{"compound": "K₃Sr₂BiO₆", "space_group": "C2/m", "method": "ML-DFT (r2SCAN)", "distance to the next conduction band [eV]": 3.70}
{"compound": "Rb₃Al₂F₉", "space_group": "P6₃/mmc", "method": "ML-DFT (r2SCAN)", "distance to the next conduction band [eV]": 1.02}